Estimates for ideal, clean interfaces

| Formula | Theory | Work of separation [J/m^2] |
|---|---|---|
| Fm-3m SrF2(110) on Pnma CaSnO3(100) | ML-predicted r2SCAN+rVV10 | 1.03 |